Approximate values: calculated results with some random noise added.

If you need the impurity segregation energy from the bulk for Sn-doped a-Hf0.50Si0.50/Si contact sample 3 (dopant on Si site 2, layer 2, coordination: 1 Hf + 4 Si), approximate HSE06 with spin–orbit coupling gives about -0.1 eV.
Result for the Sn0.0625Ge0.9375–Ge0.84375Si0.15625 heterointerface, strained to Ge (001), approximate HSE06 with spin–orbit coupling level, ΔEv (Ge0.9375Sn0.0625 relative to Si0.15625Ge0.84375): about 0.26 eV.
The approximate LDA (VASP, on a learned potential's structure) result for the ΔE_seg per defect of the nitrogen-decorated Σ11(113) boundary in iridium (interstitial site no. 1, supercell of 2 base cells) is about 0.1 eV.
Result for C replacing Ge or Si at the interface between Si0.5Ge0.5 and the Si(110) substrate (1.19×10¹⁴/cm²) (remark: the alloy is an ordered stand-in), approximate r2SCAN level, band line-up shift (Si0.5Ge0.5 minus Si): 0.01 eV.
At the approximate r2SCAN level, the ΔE_seg per defect for a Σ11(113) grain boundary in Cu with C in hole 1 and C for its roomy atom and S for its tight atom, in a 5-fold cell is -0.59 eV.
The value we adopt for the approximate HSE06 energy at the P site in bulk In0.5Al0.5P relative to the main interface site of Sb_P at the In0.5Al0.5P/In0.5Ga0.5P(001) interface (1.55×10¹⁴/cm²) is 0.2 eV.
Estimated metastable trap level Et − Ev (−1/−2) for Vac_Zr in monoclinic zirconium(IV) oxide (P2_1/c, no. 14) (remark: the host may rearrange around v_Zr(-1); v_Zr can rearrange into a lower defect) (approximate HSE06): 1.9 eV.
Modelling the rhombohedral BaTiO3 (11-20)/BaMoO4 (001) interface with approximate r2SCAN+rVV10 with HSE06 band edges, one finds that the ΔEv (BaTiO3 relative to BaMoO4) is 0.92 eV.
With the approximate r2SCAN functional, the trap level Et − Ev (+3/+2) for a Ca_Ga-Vac_O pair in beta-gallium sesquioxide (C2/m, no. 12) works out to about -0.4 eV.
Within the approximate r2SCAN approximation, the energy barrier for three-dimensional migration for F interstitial migration in cubic zinc telluride (ZnTe) (F-43m, no. 216, zinc-blende, charge state -1) takes the value about 0.5 eV.
Checked the approximate r2SCAN (VASP, relaxed, cells: 4, k points: 1) impurity segregation energy from the bulk for C_Si at the a-Ti0.50(Si,Ge)0.50/Si0.5Ge0.5 contact (sample 17, plane 2, site 1, neighbours: 2 Ge, 2 Si) and got -0.4 eV.
Using approximate r2SCAN, we find that the migration barrier in the (0 0 1) plane for Zn migration by the vacancy mechanism in Ti (P63/mmc, hcp, on Ti's site, paired with a vacancy of Ti) is about 0.87 eV.
In the approximate r2SCAN+rVV10 with HSE06 band edges description of PtSeS/WSeS bilayer, the ΔEc (PtSeS relative to WSeS) is about -0.49 eV.
Entry for a film of Zn3Pt on a-HfO2 (remark: a learned potential made the glass): approximate r2SCAN unrelaxed Wad = about 1.35 J/m2.
With approximate HSE06, the metastable trap level Et − Ev (−1/−2) for Sr on La's site next to Sr on La's site in hexagonal La2O3 (P-3m1) is about 0.9 eV.
In approximate r2SCAN, the lowest calculated energy vs. the NN pair (charge -4, separation 3.08 Å) associated with C on N's site next to a vacancy of Al in wurtzite AlN (P63mc) (remark: C_N–v_Al(-4) may not be converged; C_N–v_Al can rearrange into a lower defect) is about -0.6 eV.
Approximate r2SCAN predicts the energy barrier for three-dimensional migration for Vac_Y-mediated Fe_Y diffusion in cubic yttrium sesquioxide (Y2O3) (Ia-3, no. 206, bixbyite, charge state -3, unpaired electrons: 5) to be 2.21 eV.
The table lists the approximate r2SCAN partition energy E_part (in In0.25Ga0.75As − in GaAs) for Te_As at the In0.25Ga0.75As/GaAs(001) interface (1.56×10¹⁴/cm²) as about -0.2 eV.
